* Al3Nb2Y [P1, No. 1], (1 1 0) facet: ML-r2SCAN γ_surf 1.7 J m-2